Estimates from a network trained on simulations for real and hypothetical materials

We ran ML-DFT (r2SCAN) on Sc3PdGa3Ge2 (P-62m) and found that its G is 45.7 GPa.